Learned estimates of DFT results for materials that may not exist (not calculations).

When a-Si0.9Al0.1O1.95 on silicon is calculated with ML-r2SCAN with hybrid band edges, after melting in r2SCAN (remark: this method failed a lab check), the conduction band offset (Si0.9Al0.1O1.95 relative to Si) is 3.0 eV.
We ran ML-r2SCAN with HSE06 band edges on a La-on-Sr substitution in Al1 O3 P1 Sr3 (Cmc2_1, No. 36) (in the growth regime where the defect forms most readily) (remark: further charges may be stable) and found that its E_form (EF at midgap) is -0.1 eV.
When copper (100)/single-layer hafnium disulfide is calculated with ML-r2SCAN+rVV10 with HSE06 band edges (remark: this method failed a lab check), the ΦBn is 0.3 eV.
We ran ML-r2SCAN+rVV10 on the (110) facet of Al1 Cd1 Cu1 Se3 (I-42d, No. 122) and found that its IP is 5.4 eV.
When the nickel ferrite (011) [spinel (111)]/Zr3GeO8 (001) interface is calculated with ML-r2SCAN+rVV10 with HSE06 band edges, the VBM of NiFe2O4 relative to Zr3GeO8 is 1.7 eV.
When a film of terbium nitride (100) on titanium dioxide (110) (P4_2/mnm) is calculated with ML-r2SCAN+rVV10 (remark: this method failed a lab check), the ideal work of separation is 0.9 J/m^2.
When the (100) facet of Ge2 Ir1 La2 (C2/m, No. 12) is calculated with ML-DFT-r2SCAN, the E_surf is 0.9 J/m^2.
We ran ML-DFT-r2SCAN on the (11-20) facet of Fe3 Ga1 Hf1 Ti1 (R3m, No. 160) and found that its vacuum work function is 4.2 eV.
We ran an ML model of a learned potential on melt-quenched amorphous 71La2O3·15.9Ta2O5·13.1SiO2 and found that its mass per unit volume is 6.1 g/cm3.
We ran ML-r2SCANh on Ca7 O19 W4 (C2/m, No. 12) and found that its static relative permittivity is 42.
When a film of Sc3InN (111) on trigonal silica (10-10) is calculated with ML-r2SCAN+rVV10 (remark: this method failed a lab check), the ideal work of separation is 3.6 J/m^2.
We ran ML-DFT-r2SCAN on Ca2 H10 Mg3 O10 (P-1, No. 2) and found that its average lattice thermal conductivity κL at room temperature without isotope scattering (Boltzmann transport equation, r2SCAN) is 3.1 W/m·K.
We ran ML-DFT-r2SCAN on Al1 Ni2 Rh5 (I4/mmm, No. 139) and found that its G is 109 GPa.
We ran ML-DFT-r2SCAN on the (0001) facet of P6 S1 Zr5 (P-3m1, No. 164) and found that its vacuum work function is 5.8 eV.
When Ta(110) on GeO2(0001) (quartz structure) is calculated with ML-r2SCAN+rVV10 (remark: this method failed a lab check), the ideal work of separation is 3.1 J/m^2.
We ran ML-DFT-r2SCAN on Li6 O11 Pd1 Zr3 (I4/mmm, No. 139) and found that its G is 70 GPa.
We ran ML-DFT-r2SCAN on Nb1 P1 (P-6m2, No. 187) and found that its intrinsic resistivity at 300 K is 22 uOhm cm.
We ran ML-r2SCAN with HSE06 band edges on W on Nb's site in Cu3NbS4 (P-43m) (remark: further charges may be stable) and found that its transition level ε(0/-1) measured from the VBM is 2.6 eV.
When amorphous Al40Nb26Pd23Si11 oxide is calculated with ML-r2SCAN+rVV10 (remark: a learned potential made the glass), the ΔE_form is -2.7 eV per atom.
We ran ML-DFT-r2SCAN on melt-quenched amorphous W0.79Al0.21O2.054N0.421 (remark: a learned potential made the glass) and found that its zero-frequency dielectric constant is 11.
When Li2AgSb (Cmcm) is calculated with ML-DFT-HSE06, the ε_inf is 12.
When crystalline W3MoC4 on amorphous HfSiO4 is calculated with ML-DFT-r2SCAN (remark: a learned potential made the glass; this method failed a lab check), the effective metal work function is 4.5 eV.
We ran ML-DFT-r2SCAN on Al1 O12 Y6 (R-3, No. 148) (remark: without LO-TO splitting) and found that its top zone-centre optical mode is 686 cm^-1.
When Ag2 Ge1 K2 Te4 (Fmm2, No. 42) is calculated with ML-DFT-HSE06, the estimated band gap Eg is 0.8 eV.
We ran ML-r2SCAN0 on BaZn2V2O8 (P-3) and found that its static relative permittivity is 8.
We ran ML-DFT-HSE06 on melt-quenched amorphous Ge28Si13As11Se48 (remark: a learned potential made the glass) and found that its estimated energy gap excluding band tails is 2.0 eV.
When zircon-type ThSiO4 is calculated with ML-DFT-HSE06, the static relative permittivity is 12.
When the Si1−xGex (x = 0.46875)/germanium interface, coherently strained to (001)-oriented Si0.90625Sn0.09375 is calculated with ML-HSE06 + spin-orbit coupling (remark: this method failed a lab check), the VBM of Si0.53125Ge0.46875 relative to Ge is -0.6 eV.
When Al1 Hf2 Ni9 Pd6 Zr1 (P-3m1, No. 164) is calculated with ML-DFT-r2SCAN, the estimated band gap Eg is 0.0 eV.
When melt-quenched amorphous 49.1La2O3·36.1Y2O3·14.8SiO2 is calculated with an ML model of a learned potential, the mass per unit volume is 5.4 g/cm3.
When Au1 Cu1 In1 Zr1 (F-43m, No. 216) is calculated with ML-DFT-HSE06, the estimated band gap Eg is 0.0 eV.
We ran ML-DFT-r2SCAN on KCa2Y5ZrO12 (P2) (remark: without LO-TO splitting) and found that its top zone-centre optical mode is 635 cm^-1.